Learned estimates of DFT results for known or invented materials (not first-principles results):

## MgS/Mg₀.₇₅Cd₀.₂₅S heterojunction grown on Si₀.₁₂₅Ge₀.₈₇₅(001)
ML-HSE06 + SOC results
remark: this method failed a lab check
ΔEv (MgS relative to Cd₀.₂₅Mg₀.₇₅S): -0.32 eV

## GaAs0.6875Sb0.3125/In0.5Al0.25Ga0.25As on In0.375Al0.625As(001)
ML-HSE06 + SOC results
remark: this method failed a lab check
ΔEv (GaAs₀.₆₈₇₅Sb₀.₃₁₂₅ relative to In₀.₅Al₀.₂₅Ga₀.₂₅As): 0.43 eV

## ZnSe₀.₈₁₂₅S₀.₁₈₇₅/Mg₀.₅₆₂₅Hg₀.₄₃₇₅Se heterojunction grown on GaSb(110)
ML-HSE06 + SOC results
remark: this method failed a lab check
ΔEv (ZnS₀.₁₈₇₅Se₀.₈₁₂₅ relative to Hg₀.₄₃₇₅Mg₀.₅₆₂₅Se): 0.32 eV

## GaSb₀.₆₂₅P₀.₃₇₅/In₀.₃₇₅Al₀.₆₂₅As₀.₂₅Sb₀.₇₅ heterojunction grown on InP(001)
ML-HSE06 + SOC results
remark: this method failed a lab check
ΔEv (GaP₀.₃₇₅Sb₀.₆₂₅ relative to In₀.₃₇₅Al₀.₆₂₅As₀.₂₅Sb₀.₇₅): -0.11 eV

## AlSb₀.₆₂₅As₀.₃₇₅/In₀.₅Al₀.₅As₀.₆₂₅Sb₀.₃₇₅ heterojunction grown on GaAs(001)
ML-HSE06 + SOC results
remark: this method failed a lab check
ΔEv (AlAs₀.₃₇₅Sb₀.₆₂₅ relative to In₀.₅Al₀.₅As₀.₆₂₅Sb₀.₃₇₅): -0.11 eV

## AlP₀.₆₂₅As₀.₃₇₅/In₀.₄₃₇₅Al₀.₅Ga₀.₀₆₂₅P heterojunction grown on Al₀.₁₈₇₅Ga₀.₈₁₂₅P(001)
ML-HSE06 + SOC results
remark: this method failed a lab check
ΔEv (AlAs₀.₃₇₅P₀.₆₂₅ relative to In₀.₄₃₇₅Al₀.₅Ga₀.₀₆₂₅P): -0.13 eV

## InP₀.₅As₀.₅/Al₀.₆₈₇₅Ga₀.₃₁₂₅As₀.₆₂₅Sb₀.₃₇₅ heterojunction grown on InP(001)
ML-HSE06 + SOC results
remark: this method failed a lab check
ΔEv (InAs₀.₅P₀.₅ relative to Al₀.₆₈₇₅Ga₀.₃₁₂₅As₀.₆₂₅Sb₀.₃₇₅): -0.19 eV

## Al0.75Ga0.25As/GaAs0.625P0.375 on InP(001)
ML-HSE06 + SOC results
remark: this method failed a lab check
ΔEv (Al₀.₇₅Ga₀.₂₅As relative to GaAs₀.₆₂₅P₀.₃₇₅): -0.36 eV

## In0.5625Ga0.4375As/Al0.8125Ga0.1875Sb on InP(001)
ML-HSE06 + SOC results
remark: this method failed a lab check
ΔEv (In₀.₅₆₂₅Ga₀.₄₃₇₅As relative to Al₀.₈₁₂₅Ga₀.₁₈₇₅Sb): -0.51 eV

## Ga₀.₇₅In₀.₂₅Sb/In₀.₆₂₅Al₀.₁₂₅Ga₀.₂₅As₀.₀₆₂₅P₀.₉₃₇₅ heterojunction grown on In₀.₇₅Al₀.₂₅As(001)
ML-HSE06 + SOC results
remark: this method failed a lab check
ΔEv (In₀.₂₅Ga₀.₇₅Sb relative to In₀.₆₂₅Al₀.₁₂₅Ga₀.₂₅As₀.₀₆₂₅P₀.₉₃₇₅): 1.07 eV

## In₀.₈₁₂₅Ga₀.₁₈₇₅As₀.₅₆₂₅P₀.₄₃₇₅/GaSb₀.₆₈₇₅As₀.₃₁₂₅ heterojunction grown on InP(110)
ML-HSE06 + SOC results
remark: this method failed a lab check
ΔEv (In₀.₈₁₂₅Ga₀.₁₈₇₅As₀.₅₆₂₅P₀.₄₃₇₅ relative to GaAs₀.₃₁₂₅Sb₀.₆₈₇₅): -0.72 eV

## ZnO/Ga₀.₁₂₅Al₀.₈₇₅N heterojunction grown on Al₀.₁₈₇₅Ga₀.₈₁₂₅N(101̄0)
ML-HSE06 + SOC results
remark: this method failed a lab check
ΔEv (ZnO relative to Al₀.₈₇₅Ga₀.₁₂₅N): 0.70 eV

## Hg0.5625Zn0.4375S0.9375Te0.0625/Al0.25Ga0.75As on GaAs(001)
ML-HSE06 + SOC results
remark: this method failed a lab check
ΔEv (Hg₀.₅₆₂₅Zn₀.₄₃₇₅S₀.₉₃₇₅Te₀.₀₆₂₅ relative to Al₀.₂₅Ga₀.₇₅As): -0.60 eV

## GaAs0.9375P0.0625/GaAs on GaAs(110)
ML-HSE06 + SOC results
remark: this method failed a lab check
ΔEv (GaAs₀.₉₃₇₅P₀.₀₆₂₅ relative to GaAs): -0.02 eV

## Ga₀.₈₁₂₅In₀.₁₈₇₅As/Al₀.₁₈₇₅Ga₀.₈₁₂₅As₀.₇₅P₀.₂₅ heterojunction grown on GaAs₀.₁₈₇₅P₀.₈₁₂₅(001)
ML-HSE06 + SOC results
remark: this method failed a lab check
ΔEv (In₀.₁₈₇₅Ga₀.₈₁₂₅As relative to Al₀.₁₈₇₅Ga₀.₈₁₂₅As₀.₇₅P₀.₂₅): 0.35 eV

## Ge₀.₄₆₈₇₅Si₀.₅₃₁₂₅/In₀.₅Al₀.₄₃₇₅Ga₀.₀₆₂₅P heterojunction grown on GaAs(110)
ML-HSE06 + SOC results
remark: this method failed a lab check
ΔEv (Si₀.₅₃₁₂₅Ge₀.₄₆₈₇₅ relative to In₀.₅Al₀.₄₃₇₅Ga₀.₀₆₂₅P): 0.89 eV

## Ga₀.₆₈₇₅In₀.₃₁₂₅Sb/AlSb₀.₅As₀.₅ heterojunction grown on In₀.₁₂₅Al₀.₈₇₅Sb(001)
ML-HSE06 + SOC results
remark: this method failed a lab check
ΔEv (In₀.₃₁₂₅Ga₀.₆₈₇₅Sb relative to AlAs₀.₅Sb₀.₅): 0.53 eV

## In₀.₇₅Al₀.₂₅As₀.₈₁₂₅P₀.₁₈₇₅/Ga₀.₃₁₂₅Al₀.₆₈₇₅Sb heterojunction grown on GaSb(110)
ML-HSE06 + SOC results
remark: this method failed a lab check
ΔEv (In₀.₇₅Al₀.₂₅As₀.₈₁₂₅P₀.₁₈₇₅ relative to Al₀.₆₈₇₅Ga₀.₃₁₂₅Sb): -0.46 eV

## In₀.₅₆₂₅Al₀.₄₃₇₅As₀.₃₁₂₅Sb₀.₆₈₇₅/AlSb₀.₉₃₇₅As₀.₀₆₂₅ heterojunction grown on GaSb(110)
ML-HSE06 + SOC results
remark: this method failed a lab check
ΔEv (In₀.₅₆₂₅Al₀.₄₃₇₅As₀.₃₁₂₅Sb₀.₆₈₇₅ relative to AlAs₀.₀₆₂₅Sb₀.₉₃₇₅): 0.21 eV

## Al₀.₅₆₂₅In₀.₄₃₇₅As/MgS₀.₂₅Se₀.₄₃₇₅Te₀.₃₁₂₅ heterojunction grown on InP(001)
ML-HSE06 + SOC results
remark: this method failed a lab check
ΔEv (In₀.₄₃₇₅Al₀.₅₆₂₅As relative to MgS₀.₂₅Se₀.₄₃₇₅Te₀.₃₁₂₅): 0.80 eV

## Cd₀.₈₁₂₅Zn₀.₁₈₇₅Se/Al₀.₁₈₇₅In₀.₈₁₂₅As heterojunction grown on AlAs₀.₈₁₂₅Sb₀.₁₈₇₅(001)
ML-HSE06 + SOC results
remark: this method failed a lab check
ΔEv (Zn₀.₁₈₇₅Cd₀.₈₁₂₅Se relative to In₀.₈₁₂₅Al₀.₁₈₇₅As): -0.78 eV

## GaAs0.5P0.5/Si0.4375Ge0.5625 on GaP(001)
ML-HSE06 + SOC results
remark: this method failed a lab check
ΔEv (GaAs₀.₅P₀.₅ relative to Si₀.₄₃₇₅Ge₀.₅₆₂₅): -0.44 eV

## InP/InAs0.4375P0.5625 on GaAs(110)
ML-HSE06 + SOC results
remark: this method failed a lab check
ΔEv (InP relative to InAs₀.₄₃₇₅P₀.₅₆₂₅): -0.32 eV

## Al₀.₀₆₂₅In₀.₉₃₇₅As/ZnTe₀.₇₅S₀.₂₅ heterojunction grown on GaSb(110)
ML-HSE06 + SOC results
remark: this method failed a lab check
ΔEv (In₀.₉₃₇₅Al₀.₀₆₂₅As relative to ZnS₀.₂₅Te₀.₇₅): 0.17 eV

## In0.8125Ga0.1875As0.5625P0.4375/In0.5625Al0.25Ga0.1875As on GaAs0.375Sb0.625(001)
ML-HSE06 + SOC results
remark: this method failed a lab check
ΔEv (In₀.₈₁₂₅Ga₀.₁₈₇₅As₀.₅₆₂₅P₀.₄₃₇₅ relative to In₀.₅₆₂₅Al₀.₂₅Ga₀.₁₈₇₅As): -0.03 eV

## In₀.₃₁₂₅Al₀.₃₇₅Ga₀.₃₁₂₅As/In₀.₁₂₅Al₀.₇₅Ga₀.₁₂₅As heterojunction grown on In₀.₁₂₅Al₀.₈₇₅As(001)
ML-HSE06 + SOC results
remark: this method failed a lab check
ΔEv (In₀.₃₁₂₅Al₀.₃₇₅Ga₀.₃₁₂₅As relative to In₀.₁₂₅Al₀.₇₅Ga₀.₁₂₅As): 0.26 eV

## Al0.0625Ga0.9375P/GaAs on In0.625Ga0.375P(001)
ML-HSE06 + SOC results
remark: this method failed a lab check
ΔEv (Al₀.₀₆₂₅Ga₀.₉₃₇₅P relative to GaAs): -0.28 eV

## Al₀.₆₂₅Ga₀.₃₇₅As₀.₈₇₅Sb₀.₁₂₅/ZnS₀.₅Se₀.₂₅Te₀.₂₅ heterojunction grown on Hg₀.₃₁₂₅Mg₀.₆₈₇₅S(110)
ML-HSE06 + SOC results
remark: this method failed a lab check
ΔEv (Al₀.₆₂₅Ga₀.₃₇₅As₀.₈₇₅Sb₀.₁₂₅ relative to ZnS₀.₅Se₀.₂₅Te₀.₂₅): 0.61 eV

## In₀.₁₂₅Al₀.₂₅Ga₀.₆₂₅As₀.₂₅P₀.₂₅Sb₀.₅/Al₀.₀₆₂₅Ga₀.₉₃₇₅As₀.₄₃₇₅Sb₀.₅₆₂₅ heterojunction grown on GaSb(001)
ML-HSE06 + SOC results
remark: this method failed a lab check
ΔEv (In₀.₁₂₅Al₀.₂₅Ga₀.₆₂₅As₀.₂₅P₀.₂₅Sb₀.₅ relative to Al₀.₀₆₂₅Ga₀.₉₃₇₅As₀.₄₃₇₅Sb₀.₅₆₂₅): -0.15 eV

## Mg₀.₉₃₇₅Cd₀.₀₆₂₅S/InAs heterojunction grown on InP(001)
ML-HSE06 + SOC results
remark: this method failed a lab check
ΔEv (Cd₀.₀₆₂₅Mg₀.₉₃₇₅S relative to InAs): -2.19 eV

## In0.0625Al0.5Ga0.4375As/Al0.0625Ga0.9375As on GaAs(001)
ML-HSE06 + SOC results
remark: this method failed a lab check
ΔEv (In₀.₀₆₂₅Al₀.₅Ga₀.₄₃₇₅As relative to Al₀.₀₆₂₅Ga₀.₉₃₇₅As): -0.22 eV

## In₀.₁₂₅Al₀.₄₃₇₅Ga₀.₄₃₇₅As/InP heterojunction grown on GaAs(110)
ML-HSE06 + SOC results
remark: this method failed a lab check
ΔEv (In₀.₁₂₅Al₀.₄₃₇₅Ga₀.₄₃₇₅As relative to InP): 0.07 eV